Machine-learning estimates, not calculations

estimated hybrid DFT (HSE06) gives the lithium–arsenic complex (LiIn–AsIn) in zinc-blende indium phosphide a pair binding energy (neutral pair from neutral constituents, energy released on pairing) of 2.27 eV.
surrogate DFT (r2SCAN) predicts that Co migration by the interstitial mechanism in GeO2 in P3121 (α-quartz, charge 0) has a migration barrier of 0.36 eV.
ML-DFT (r2SCAN) gives palladium interstitial migration in orthorhombic yttrium fluoride in Pnma (charge state +2) a migration barrier of 1.82 eV.
ML-estimated hybrid DFT (HSE06) gives the iron–palladium complex (Fe_{i}–Pd_{Si}) in diamond cubic silicon in Fd-3m a pair binding energy (Pd_{Si} (q = -1) + Fe_{i} (q = 0) → (Pd_{Si}–Fe_{i}) (q = -1), energy released on pairing) of 0.88 eV.
ML-predicted hybrid DFT (HSE06) predicts that the vacancy–strontium complex (VAs–SrGa) in zinc-blende gallium arsenide (remark: shallow levels aren't counted) has a (2−/0) charge transition level above the VBM of 1.1 eV.
ML-predicted DFT (r2SCAN) gives indium-vacancy-assisted migration of indium-site phosphorus in bixbyite indium oxide in Ia-3 (charge state -3) a migration barrier of 2.53 eV.
ML-hybrid DFT (HSE06) gives B on Ga's site next to a vacancy of Ga in InGaZnO4 in P2/m (an ordered alloy) a pair binding energy (B_{Ga} (q = 0) + v_{Ga} (q = -3) → (B_{Ga}–v_{Ga}) (q = -3), energy released on pairing) of 0.32 eV.
ML-estimated hybrid DFT (HSE06) predicts that the lithium–phosphorus complex (Li_{i}–P_{Si}) in β-silicon nitride in P63/m has a pair binding energy (P_{Si} (q = -1) + Li_{i} (q = -1) → (P_{Si}–Li_{i}) (q = -2), energy released on pairing) of 2.45 eV.
ML-DFT (r2SCAN) gives manganese interstitial migration in orthorhombic disilicon dinitride oxide in Cmc21 (charge state +2) a migration barrier of 0.48 eV.
ML-DFT (r2SCAN) predicts that palladium interstitial migration in β-gallium oxide in C2/m (charge state +2) has a migration barrier of 0.78 eV.
estimated hybrid DFT (HSE06) gives oxygen-vacancy-assisted migration of oxygen-site iodine in monoclinic zirconia in P21/c (charge state +1) a migration barrier of 2.83 eV.
surrogate hybrid DFT (HSE06) gives the germanium–iron complex (GeSi–FeSi) in alpha-quartz silica in P3221 (remark: shallow levels aren't counted) a (−/0) charge transition level above the VBM of 2.27 eV.
ML-predicted hybrid DFT (HSE06) predicts that the titanium–tantalum complex (TiW–TaW) in 2H-tungsten disulfide has a pair binding energy (Ta_{W} (q = -1) + Ti_{W} (q = -2) → (Ta_{W}–Ti_{W}) (q = -3), energy released on pairing) of -1.18 eV.
ML-predicted hybrid DFT (HSE06) predicts that the nickel–silicon complex (Ni_{i}–Si_{B}) in h-boron nitride (remark: shallow levels aren't counted) has a (0/+) charge transition level above the VBM of 3.21 eV.
ML-hybrid DFT (HSE06) predicts that the calcium–aluminum complex (CaZr–AlZr) in ordered Hf0.5Zr0.5O2 in Pc (ordered alloy) has a pair binding energy (Al_{Zr} (q = +1) + Ca_{Zr} (q = 0) → (Al_{Zr}–Ca_{Zr}) (q = +1), energy released on pairing) of 1.39 eV.
ML-estimated hybrid DFT (HSE06) predicts that the zinc–phosphorus complex (ZnGe–PGe) in alpha-germanium has a pair binding energy (P_{Ge} (q = +1) + Zn_{Ge} (q = -2) → (P_{Ge}–Zn_{Ge}) (q = -1), energy released on pairing) of 0.9 eV.